Estimated by a model fitted to DFT

According to ML-predicted HSE06, S on O's site next to interstitial Cu in corundum (Al2O3) has a binding energy (positive if they attract) (S_O(+2) + Cu_i(+3) → S_O–Cu_i(+5)) of -1.4 eV.